Estimates for ideal, clean interfaces

ML-r²SCAN+rVV10 gives the N-terminated Ta<sub>2</sub>N(−12−11)/Ca(111) interface (remark: this method has passed no lab check, and failed one on pairs that react) a work of separation (WoS) of 1.99 J m-2.

ML-r²SCAN+rVV10 gives P63/m Nb3Te4(10-10) on Fm-3m Cs2ZrCl6(110) (remark: this method failed a lab check: work of separation) a work of interfacial separation of 0.57 J m-2.

ML-r²SCAN+rVV10 gives NbGa<sub>3</sub>(001) covered by NbAs(001) a work of interfacial separation of 4.1 J m-2.

ML-r²SCAN+rVV10 gives R-3m PtTe(0001) on P2/c MgWO4(010) (remark: this method failed a lab check: work of separation) a work of interfacial separation of 0.32 J m-2.

ML-r²SCAN+rVV10 gives FeB(001) covered by ZrGe(110) a work of interfacial separation of 2.55 J m-2.

ML-r²SCAN+rVV10 gives Ni<sub>3</sub>Sn<sub>4</sub>(100) covered by TiSi<sub>2</sub>(010) (Cmcm) a work of interfacial separation of 3.05 J m-2.

ML-r²SCAN+rVV10 gives BaTe<sub>3</sub>(001) covered by NiSb<sub>2</sub>(110) (remark: this method failed a lab check: work of separation) a work of interfacial separation of 0.82 J m-2.

ML-r²SCAN+rVV10 predicts that a BaBr₂(100)/Tl₂PtCl₆(100) junction has a work of interfacial separation of 0.19 J m-2.

ML-r²SCAN+rVV10 predicts that Cu<sub>2</sub>SiSe<sub>3</sub>(010) covered by Ir<sub>2</sub>Si(001) (remark: this method failed a lab check: work of separation) has a work of interfacial separation of 2.29 J m-2.

ML-r²SCAN+rVV10 gives NiTiO<sub>3</sub>(0001) covered by MoGe<sub>2</sub>(100) (remark: this method failed a lab check: work of separation) a work of interfacial separation of 1.21 J m-2.

ML-r²SCAN+rVV10 gives MgGeP<sub>2</sub>(110) covered by SiGe(110) a work of interfacial separation of 2.33 J m-2.

ML-r²SCAN+rVV10 gives TaNi<sub>2</sub>(110) covered by YGe<sub>3</sub>(010) a work of interfacial separation of 3.97 J m-2.

ML-r²SCAN+rVV10 gives IrO<sub>2</sub>(100) covered by Pd<sub>7</sub>Se<sub>4</sub>(110) a work of interfacial separation of 1.71 J m-2.

ML-r²SCAN+rVV10 gives Pm-3m Cu3Au(110) on Pm-3m TmIn3(110) a work of interfacial separation of 2.48 J m-2.

ML-r²SCAN+rVV10 gives SmRh(100) covered by ZrRu(110) a work of interfacial separation of 4.12 J m-2.

ML-r²SCAN+rVV10 gives LaGa<sub>2</sub>(10-11) covered by Cr(110) a work of interfacial separation of 2.66 J m-2.